Estimates for ideal, clean interfaces

| formula | method | remark | result |
|---|---|---|---|
| Ru(0001) bonded to Ta$_{2}$Si(112) | estimated r2SCAN+rVV10 | this method has passed no lab check, and failed one on pairs that react | work of separation (WoS) 5.1 J m-2 |
| PdCu$_{3}$(100) [Pm-3m]/Pb(100) [Fm-3m] junction | estimated r2SCAN+rVV10 | - | work of interfacial separation 2.25 J m-2 |
| YB$_{12}$(111) [Fm-3m]/W(111) [Im-3m] junction | estimated r2SCAN+rVV10 | - | work of interfacial separation 5.41 J m-2 |
| RuAl(110) on LaGaO3(100) (orthorhombic perovskite structure) | estimated r2SCAN+rVV10 | this method failed a lab check: a work of adhesion's change between two substrates | work of separation (WoS) 2.26 J m-2 |